Estimated by a model fitted to DFT

Within ML-predicted r2SCAN+rVV10, C15 ZrW2 (110) covered by hexagonal TaB2 (10-11) is found to have a work of separation W_sep of 4.59 J/m2. Im-3m V(110) on P-62m Pt2Ge(11-21) was studied in ML-predicted r2SCAN+rVV10, where its work of separation W_sep equals 4.89 J/m2. tetragonal AgGaS2 (110) covered by rhombohedral NaNO3 (10-14) was studied in ML-predicted r2SCAN+rVV10, where its work of separation W_sep equals 0.4 J/m2. Within ML-predicted r2SCAN+rVV10, I4/mmm MoSi2(101) on P63/mmc MnBi(10-10) is found to have a work of separation W_sep of 1.61 J/m2. Within ML-predicted r2SCAN+rVV10, TiO2 (101) (P4_2/mnm) covered by tetragonal TiAl3 (101) (remark: this method failed a lab check: work of separation) is found to have a work of separation W_sep of 2.46 J/m2. Within ML-predicted r2SCAN+rVV10, cubic BP (100) covered by chalcopyrite-type CuPN2 (101) is found to have a work of separation W_sep of 3.61 J/m2. Within ML-predicted r2SCAN+rVV10, hexagonal Be (0001) covered by hexagonal Ho (10-11) is found to have a work of separation W_sep of 2.88 J/m2. rhombohedral NaScO2 (10-11) covered by cubic ScSb (100) was studied in ML-predicted r2SCAN+rVV10 (remark: this method failed a lab check: work of separation), where its work of separation W_sep equals 0.84 J/m2. Pca21 CoAsS(010) on I-42m Cu2CdSnS4(001) was studied in ML-predicted r2SCAN+rVV10, where its work of separation W_sep equals 0.69 J/m2. Within ML-predicted r2SCAN+rVV10, monoclinic BiVO4 (11-1) covered by rhombohedral La4Ti3O12 (0001) is found to have a work of separation W_sep of 0.9 J/m2. cubic ZrRh3 (100) covered by trigonal Sc2C (01-11) was studied in ML-predicted r2SCAN+rVV10, where its work of separation W_sep equals 3.88 J/m2. TiSi2 (010) (Cmcm) covered by rhombohedral LaCuO3 (01-12) was studied in ML-predicted r2SCAN+rVV10, where its work of separation W_sep equals 5.71 J/m2. monoclinic Al2Ge2O7 (110) covered by tetragonal CoPt (101) was studied in ML-predicted r2SCAN+rVV10 (remark: this method failed a lab check: work of separation), where its work of separation W_sep equals 0.86 J/m2. Within ML-predicted r2SCAN+rVV10, Fm-3m InTe(111) on R-3m KLaO2(0001) (remark: this method failed a lab check: work of separation) is found to have a work of separation W_sep of 0.42 J/m2. Within ML-predicted r2SCAN+rVV10, Pm-3m TiRe(100) on P21/c TaON(111) (remark: this method failed a lab check: work of separation) is found to have a work of separation W_sep of 2.84 J/m2. orthorhombic Ge2ON2 (110) covered by monoclinic TaSe3 (001) was studied in ML-predicted r2SCAN+rVV10 (remark: this method failed a lab check: work of separation), where its work of separation W_sep equals 0.47 J/m2. L12 ScRh3 (110) covered by cubic ScPd3 (110) was studied in ML-predicted r2SCAN+rVV10, where its work of separation W_sep equals 4.78 J/m2. Within ML-predicted r2SCAN+rVV10, P42/mnm V8N(100) on C2/m Ni3Sn4(001) is found to have a work of separation W_sep of 3.9 J/m2. cubic LaSe (100) covered by tetragonal Nb4N5 (001) was studied in ML-predicted r2SCAN+rVV10, where its work of separation W_sep equals 1.64 J/m2. Within ML-predicted r2SCAN+rVV10, cubic ThN (100) covered by anti-ThCr2Si2-type Gd2BiO2 (001) is found to have a work of separation W_sep of 1.88 J/m2. Within ML-predicted r2SCAN+rVV10, rhombohedral Ca2AsI (0001) covered by cubic GaP (111)A is found to have a work of separation W_sep of 0.6 J/m2. Within ML-predicted r2SCAN+rVV10, tetragonal MoO2 (100) covered by bcc W (110) is found to have a work of separation W_sep of 3.27 J/m2. P6/mmm HfB2(11-20) on P42/nmc HfO2(001) was studied in ML-predicted r2SCAN+rVV10 (remark: this method failed a lab check: work of separation), where its work of separation W_sep equals 2.31 J/m2. C2/m Nb6C5(11-1) on Im-3m Mo(100) was studied in ML-predicted r2SCAN+rVV10, where its work of separation W_sep equals 4.25 J/m2.